Machine-learning estimates, not calculations

rock-salt InTe(111) grown on hexagonal Si3N4(0001) was studied in ML-estimated r²SCAN+rVV10 (remark: this method failed a lab check: work of separation), where its interface separation energy equals 2 J/m2.
Within ML-estimated r²SCAN+rVV10, hexagonal NbN(10-11) grown on α-Pt2Si(100) is found to have an interface separation energy of 3.5 J/m2.
tetragonal Ir3Si(101) grown on cubic MgAg(111) was studied in ML-estimated r²SCAN+rVV10, where its interface separation energy equals 3 J/m2.
orthorhombic YSi(010) grown on MAX-phase V2GaC(0001) was studied in ML-estimated r²SCAN+rVV10, where its interface separation energy equals 2.7 J/m2.
Within ML-estimated r²SCAN+rVV10, rhombohedral KSmS2(0001) grown on orthorhombic KAuO2(011) is found to have an interface separation energy of 0.4 J/m2.
orthorhombic InI(010) grown on trirutile MgSb2O6(100) was studied in ML-estimated r²SCAN+rVV10, where its interface separation energy equals 0.5 J/m2.
Within ML-estimated r²SCAN+rVV10, β-YSF(0001) grown on trigonal MgCl2(0001) is found to have an interface separation energy of 0.2 J/m2.
cubic Yb(111) grown on hexagonal ZnO(0001)A was studied in ML-estimated r²SCAN+rVV10 (remark: this method failed a lab check: work of separation), where its interface separation energy equals 3.3 J/m2.
Within ML-estimated r²SCAN+rVV10, Ag(001) in contact with Al2O3(11−20) (corundum type) (remark: this method failed a lab check: a work of adhesion's change between two substrates) is found to have a work of interfacial separation per unit area of 0.9 J/m2.
Within ML-estimated r²SCAN+rVV10, R-3m AgScO2(0001) on Cmc21 Zn2PN3(100) is found to have an interface separation energy of 1.6 J/m2.
Within ML-estimated r²SCAN+rVV10, hexagonal NdGa2(10-12) grown on tetragonal Ta2Ni(110) is found to have an interface separation energy of 3.6 J/m2.
Within ML-estimated r²SCAN+rVV10, trigonal Ti3O(10-11) grown on orthorhombic NiGe(001) is found to have an interface separation energy of 3.9 J/m2.
Within ML-estimated r²SCAN+rVV10, cubic LaPb3(110) grown on cubic LaNi2(110) is found to have an interface separation energy of 2.2 J/m2.
Within ML-estimated r²SCAN+rVV10, tetragonal CoSn2(100) grown on cubic Fe(110) is found to have an interface separation energy of 2.4 J/m2.
Ru(0001) in contact with Co2Si-type Ni2Si(101) was studied in ML-estimated r²SCAN+rVV10 (remark: this method has passed no lab check, and failed one on pairs that react), where its work of interfacial separation per unit area equals 4.8 J/m2.
tetragonal Ba2Nb5O9(001) grown on L10 NbIr(101) was studied in ML-estimated r²SCAN+rVV10, where its interface separation energy equals 2.3 J/m2.